Q: What does ML-r²SCAN give for NbNi6Co in P-6m2, hexagonal?
A: The bare plasma frequency ωpl is 2.5 eV.

Q: What does ML-r²SCAN give for NbMnNi in Amm2, orthorhombic?
A: The bare plasma frequency ωpl is 1.8 eV.

Task: estimate the ML-r²SCAN result for Sc8CoPb3 in P63mc, hexagonal.
Answer: bare plasma frequency ωpl 1.0 eV

Q: What does ML-r²SCAN give for BaRh6Bi4 in P-6m2, hexagonal?
A: The bare plasma frequency ωpl is 2.8 eV.

Q: What does ML-r²SCAN give for ScAlB4 in Pbam, orthorhombic?
A: The bare plasma frequency ωpl is 4.1 eV.

Q: What does ML-r²SCAN give for LaSc2Si2Ni4Se4 in I4/mmm, tetragonal?
A: The bare plasma frequency ωpl is 2.7 eV.

Task: estimate the ML-r²SCAN result for YIrGe in P3m1.
Answer: bare plasma frequency ωpl 4.5 eV

Task: estimate the ML-r²SCAN result for Ag3CoF8 in C222, orthorhombic.
Answer: bare plasma frequency ωpl 0.8 eV

Q: What does ML-r²SCAN give for Ti8TaNb2 in C2/m, monoclinic?
A: The bare plasma frequency ωpl is 2.6 eV.

Q: What does ML-r2SCAN+rVV10 give for Sr6TeSe4 in Cmcm, orthorhombic?
A: The bare plasma frequency ωpl is 0.9 eV.

Task: estimate the ML-r²SCAN result for V6Mo5Ag in Immm, orthorhombic.
Answer: bare plasma frequency ωpl 3.9 eV

Task: estimate the ML-r²SCAN result for Y2HfIr2In3 in Amm2, orthorhombic.
Answer: bare plasma frequency ωpl 3.7 eV